formula & space group & case & method & remark & result \\
\hline
Li2InBiI6 & R-3 & - & ML-r²SCAN+rVV10 & - & hole mass 0.75 m_e \\
Pr2Nb2Al2IrPt12 & P63/mmc & (10-11) surface & ML-r2SCAN meta-GGA & - & work function 4.40 eV \\
LaMoO4 & Cmcm & - & ML-r²SCAN+U and HSE06 & - & static dielectric constant 18.4 \\
AgSbO3/AgTaO3 heterojunction, (001) orientation, at the in-plane lattice constant of SrTiO3 & - & - & an ML model of a dielectric-dependent hybrid + SOC & this method failed a lab check & hole barrier from the first layer into the second 0.06 eV \\